All results below come from a machine-learned surrogate that estimates what the named method would give; none is a calculation or measurement. Some random noise has been added.

Within the ML-predicted HSE06 approximation, the binding energy (energy cost of separating the pair) for neutral pair from neutral constituents for a vacancy of Cd next to O on Te's site in zinc-blende CdTe (F-43m) takes the value 0.3 eV.
This section concerns the Pd–Cl complex (Pd_{i}–Cl_{i}) in CuAu-I ordered In0.5Ga0.5As (alloy with ordered site occupancy), whose binding energy Eb for neutral defects (energy cost of separating the pair) in ML-predicted HSE06 is 0.63 eV.
Within the ML-predicted HSE06 approximation, the association energy for neutral pair from neutral constituents (positive if bound) for As incorporated on the Se sublattice adjacent to C incorporated on the Se sublattice in 2H-WSe$_2$ takes the value 0.4 eV.
[ML-predicted HSE06] The binding energy of the complex (positive if bound) for neutral pair from neutral constituents for a vacancy of Zn next to C on Zn's site in ZnTe (F-43m) is 2.36 eV.
Density functional theory with ML-predicted HSE06 puts the binding energy (positive if they attract) (between neutral defects) for a vacancy of O next to Na on Ge's site in rutile GeO2 (P42/mnm) at 5.3 eV.
The binding energy (positive if they attract) (between neutral defects) that ML-predicted HSE06 assigns to the Li_{i}–As_{N} complex in c-boron nitride is about 0.2 eV.
The entry for the complex formed by a Si-for-As substitution and a Mn-for-Al substitution in zinc-blende AlAs (F4̄3m, No. 216) records the ML-predicted HSE06 pairing energy for neutral pair from neutral constituents (energy released on pairing) as 0.7 eV.
Going by ML-predicted HSE06, the neutral-pair binding energy for the C_Mo substitutional defect next to Br at a site normally held by Se in monolayer MoSe2 should be 2.1 eV.
The ML-predicted HSE06 binding energy (positive if they attract) (between neutral defects) for a complex of a C atom occupying an As lattice site and an Ag atom occupying an In lattice site (CAs–AgIn) in CuAu-I ordered GaInAs2 (ordered alloy phase) is 0.0 eV.
Modelling Cr substituting for Mo next to W occupying one Mo site in monolayer MoS2 with ML-predicted HSE06, one finds that the association energy (energy released on pairing, with all species neutral) is about 1.1 eV.
Note on an antimony–vacancy defect pair (Sb_B–V_B) in c-boron nitride: binding energy E_b (neutral pair from neutral constituents, > 0 is attractive) with ML-predicted HSE06 is about 6.3 eV.
For a copper substitutional complexed with a germanium substitutional (CuC–GeC) in cubic diamond (C), the ML-predicted HSE06 binding energy (positive if they attract) (between neutral defects) is 0.2 eV.
We consider the lithium–cobalt complex (Li_Zn–Coᵢ) in zinc blende ZnS, for which the ML-predicted HSE06 complex binding energy (energy cost of separating the pair) for neutral defects is 3.09 eV.
Turning to the C-Pd pair (C_i–Pd_Zr) in monoclinic zirconium(IV) oxide, the ML-predicted HSE06 E_b (neutral pair from neutral constituents, energy cost of separating the pair) amounts to 3.18 eV.
If you need the binding energy (positive if they attract) (between neutral defects) for the complex formed by a substitutional platinum impurity at the gallium site and a substitutional zinc impurity at the gallium site in CuAu-type In<sub>0.5</sub>Ga<sub>0.5</sub>As (an ordered alloy), ML-predicted HSE06 gives about 0.1 eV.
[ML-predicted HSE06] The binding energy (positive if they attract) (between neutral defects) for the Zn-Sb pair (Zn(W)–Sb(Se)) in 2H-WSe2 is 0.6 eV.
